ML-r²SCAN+rVV10 predicts that I4/mmm TiAl3(112)/Pnma SrCaSn(100), coincidence cell 2 (remark: this method failed a lab check) has a work of separation (WoS) of 1.0 J m-2.
ML-r²SCAN+rVV10 gives P-3m1 MgI2(0001)/R-3m NaInS2(10-11) (remark: this method failed a lab check) a work of separation (WoS) of 0.2 J m-2.
ML-r²SCAN+rVV10 gives P63/mmc ZrNi3(10-10) on F-43m ZnS(110) (remark: this method failed a lab check) a work of separation (WoS) of 2.0 J m-2.
ML-r²SCAN+rVV10 predicts that Fm-3m CaSe(100)/Fm-3m La(100) (remark: this method failed a lab check) has a work of separation (WoS) of 1.0 J m-2.
ML-r²SCAN+rVV10 predicts that Fm-3m CsH(100) on P-4m2 InGaAs2(001) [zincblende (100)] (remark: this method failed a lab check) has a work of separation (WoS) of 0.9 J m-2.
ML-r²SCAN+rVV10 predicts that P-6m2 WC(10-10)/R-3m Bi2Te3(0001) (remark: this method failed a lab check) has a work of separation (WoS) of 0.5 J m-2.
ML-r²SCAN+rVV10 gives P21 HfZrO4(001) [ferroelectric hafnia (100)]/C2/m WSb2(20-1) (remark: this method failed a lab check) a work of separation (WoS) of 0.5 J m-2.
ML-r²SCAN+rVV10 predicts that Fm-3m RbBr(100)/Pm-3m BaMoO3(100) (remark: this method failed a lab check) has a work of separation (WoS) of 0.6 J m-2.
ML-r²SCAN+rVV10 gives R-3m Bi(01-12)/Fm-3m NbN(100) (remark: this method failed a lab check) a work of separation (WoS) of 0.9 J m-2.
ML-r²SCAN+rVV10 gives P2/c YTaO4(001)/Pmc21 InGaN2(010) [wurtzite (10-10)] (remark: this method failed a lab check) a work of separation (WoS) of 1.4 J m-2.
ML-r²SCAN+rVV10 predicts that C2/m TiO(001) on Pm-3m CsPbBr3(100) (remark: this method failed a lab check) has a work of separation (WoS) of 1.2 J m-2.
ML-r²SCAN+rVV10 gives Fm-3m LaMg3(100)/Cmcm ZrSi2(010) (remark: this method failed a lab check) a work of separation (WoS) of 3.0 J m-2.
ML-r²SCAN+rVV10 gives Pnma YF3(101)/R-3m NaTmS2(0001) (remark: this method failed a lab check) a work of separation (WoS) of 0.6 J m-2.
ML-r²SCAN+rVV10 predicts that Fm-3m Co(111) on Fd-3m MgAl2O4(110) (remark: this method failed a lab check) has a work of separation (WoS) of 1.4 J m-2.
ML-r²SCAN+rVV10 gives Fm-3m Au(100) on F-43m CdSe(110) (remark: this method failed a lab check) a work of separation (WoS) of 1.0 J m-2.
ML-r²SCAN+rVV10 predicts that P-3m1 CaMg2N2(0001)/Pnma GaO2H(100) (remark: this method failed a lab check) has a work of separation (WoS) of 1.0 J m-2.
ML-r²SCAN+rVV10 predicts that P63mc CdS(11-20)/Fm-3m HoN(100), coincidence cell 2 (remark: this method failed a lab check) has a work of separation (WoS) of 0.7 J m-2.
ML-r²SCAN+rVV10 predicts that Fm-3m Ag(111)/Fd-3m ZnAl2O4(110) (remark: this method failed a lab check) has a work of separation (WoS) of 0.8 J m-2.
ML-r²SCAN+rVV10 gives I4/mmm La2O2Te(101)/F-43m BAs(110) (remark: this method failed a lab check) a work of separation (WoS) of 0.4 J m-2.
ML-r²SCAN+rVV10 gives Fm-3m Cu(100)/Pm-3m HfIr3(110) (remark: this method failed a lab check) a work of separation (WoS) of 4.1 J m-2.
ML-r²SCAN+rVV10 predicts that Fm-3m KF(100)/P63/mmc Er(10-10) (remark: this method failed a lab check) has a work of separation (WoS) of 0.8 J m-2.
ML-r²SCAN+rVV10 gives P63/mmc Be(0001)/P63mc CdSe(10-10) (remark: this method failed a lab check) a work of separation (WoS) of 0.7 J m-2.
ML-r²SCAN+rVV10 predicts that I4/mmm In(001)/Fm-3m Cu(110), coincidence cell 4 (remark: this method failed a lab check) has a work of separation (WoS) of 2.3 J m-2.
ML-r²SCAN+rVV10 gives P-3m1 HfSe2(0001)/Fd-3m HfW2(111) (remark: this method failed a lab check) a work of separation (WoS) of 1.8 J m-2.
ML-r²SCAN+rVV10 predicts that P21/c Co2Al9(101)/Fm-3m ZrO2(111), coincidence cell 2 (remark: this method failed a lab check) has a work of separation (WoS) of 1.3 J m-2.
ML-r²SCAN+rVV10 predicts that Fm-3m Cu(111)/P21/c ZrO2(11-1) (remark: this method failed a lab check) has a work of separation (WoS) of 1.0 J m-2.
ML-r²SCAN+rVV10 predicts that Cmcm ZrSi2(001)/P-3m1 SiTe2(01-11) (remark: this method failed a lab check) has a work of separation (WoS) of 1.3 J m-2.
ML-r²SCAN+rVV10 gives R-3 YI3(0001) on P4/nmm Ta2Se(001) (remark: this method failed a lab check) a work of separation (WoS) of 0.3 J m-2.
ML-r²SCAN+rVV10 gives Pm-3m TmMg(100)/F-43m AlAs(110) (remark: this method failed a lab check) a work of separation (WoS) of 2.2 J m-2.
ML-r²SCAN+rVV10 gives Ia-3 In2O3(110)/Pnma CaMnO3(100) (remark: this method failed a lab check) a work of separation (WoS) of 1.8 J m-2.
ML-r²SCAN+rVV10 predicts that P63/mmc BN(0001) on I-4 ZnGa2S4(100) (remark: this method failed a lab check) has a work of separation (WoS) of 0.2 J m-2.
ML-r²SCAN+rVV10 gives Pnnm CuSe2(101)/I-42d CuAlTe2(001) (remark: this method failed a lab check) a work of separation (WoS) of 0.7 J m-2.